ordered CsThAgSe<sub>1.5</sub>S<sub>1.5</sub> in #65
functional: ML-r2SCAN+rVV10
effective hole mass: 0.99 m₀